Approximate values: calculated results with some random noise added.

The approximate r²SCAN data give the segregation energy (from the interior of Si0.75Ge0.25) for Se in place of Ge or Si at the interface of Si on Si0.75Ge0.25(001) (0.83×10¹⁴ per cm²) (remark: the alloy is an ordered stand-in) as 0.02 eV.
If approximate r²SCAN is used for the Si₀.₅Ge₀.₅/Si(110) heterojunction with C on an interfacial Ge or Si site (0.6×10¹⁴ cm⁻²) (remark: the alloy is an ordered stand-in), the resulting shift of the band offsets (Si0.5Ge0.5 less Si) is -0.03 eV.
If you need the valence offset (film less substrate) for P63/mmc InGaO3(10-10) on R-3m CuInO2(01-12), approximate r2SCAN+rVV10 with HSE06 band edges gives -2.34 eV.
The approximate r2SCAN (VASP, relaxed) prediction for the shift of the electron barrier of B substituting for Si in plane 5 (site 1, 4 Si neighbors) at the a-Ti₀.₅₀Si₀.₅₀/Si interface, sample 17 is 1.0 eV.
In the case of a (10-14) grain boundary in Ru with O in hole 1, the segregation energy per defect from approximate r2SCAN (Ansatz, on a learned potential's structure, grain ang: 14, mesh ang: 32, relaxed ang: 10) is about -2.43 eV.
The approximate HSE transition level below conduction band (+3/+2) for N on O's site in HfZrO4 (Pc, an ordered alloy) is 3.57 eV.
Modelling Zn incorporated on Ge or Si sites at the boundary between the Ge layer and the underlying Si(110) (1.59×10¹⁴ cm⁻²) with approximate HSE, one finds that the energy relative to the main interface site (in place of Ge, in the interior of Ge) is about -0.1 eV.
